Estimates from a network trained on simulations for materials that may not exist (not simulated directly)

In₂AsTe₃ (Immm, no. 71)
functional: ML-r²SCAN+rVV10
bulk resistivity × electron mean free path: 19.1 ×10⁻¹⁶ Ω m²